# Properties predicted by machine learning (not calculations)

Formula  Space group  System  Functional  Formation energy [eV]
Mo₂GaSi  #194  neutral vacant silicon site, Si-rich  ML-DFT-r2SCAN  1.90